ML-r2SCAN+rVV10 predicts that C2H3N5O2 (P212121) has a VB1–VB2 splitting of 0.000 eV.